Machine-learning estimates for materials that may not exist

KSr3ZnAs3 [Pmm2, orthorhombic]
functional: ML-HSE06
predicted band gap with spin-orbit coupling: 1.1 eV